Estimates, from a fitted model

For each compound: ML-estimated atomic volume [Å^3]; ML-estimated total thermal conductivity [W/(m K)]; ML-estimated shear modulus [GPa]
B8As2H29IrC6S: 9.94 2.32 7.9
RhInS3: 18.76 3.46 38.0
CuGd2 (space group I4/mcm): 25.6 8.4 18.8
AsCl2F3: 21.3 1.44 4.28
NaNb3Fe3AgO13: 11.78 2.21 59
K0.01Li0.99Ni0.45Al0.05Co0.5O2: 8.78 5.9 68
Rb2Na2Ag4Se7Au2: 25.9 0.335 11.0
PtMgY2O6: 11.57 3.69 79
GdFeS3: 19.33 1.63 37.0
K3FeTe3: 36.9 0.91 7.3
WCuYbNaO6: 11.82 2.75 55
Mn0.2Zn0.8Cl: 23.2 1.32 11.1
SmRhIr5: 16.51 20.8 109
Na2Gd2B2TeO10: 12.23 1.92 45.6
TeCl4O: 27.0 1.22 5.8
MoCuBa2O6: 13.32 2.31 56
BiCuCe: 25.5 2.06 34.3
CuAsC2O8: 13.47 4.45 17.8
Al5Sb3: 23.4 23.9 26.4
Mg2Ce: 28.0 12.1 19.3
Rb3P3H5C: 21.1 1.24 6.8
K1.98Cs0.02Te3W3O16: 15.08 1.39 26.5
Ag4H6C6Br5NO2: 16.59 0.62 5.4
BeSiAg2F8: 12.69 0.89 16.9
OsCd2Na3Se6: 24.9 0.83 13.1
TeSeClF3: 21.3 0.73 7.9
YbO0.02B1.98: 11.31 24.3 96
YSr2SbO6: 14.04 3.14 75
Hg2BCo2: 13.74 21.9 48.0
ErH9N3Cl3 (space group P-1): 12.13 1.43 11.5
Mn6Ta4Tm3Cs9O25: 16.52 1.39 43.5
Li2ZnP2O7: 11.22 2.25 32.8